Machine-learning estimates, not calculations

monoclinic XeF3(10-1) covered by hexagonal Nb2GaC(0001) was studied in ML-r2SCAN+rVV10 (remark: this method failed a lab check: work of separation), where its work per unit area to separate the interface into two free surfaces equals 6.4 J/m².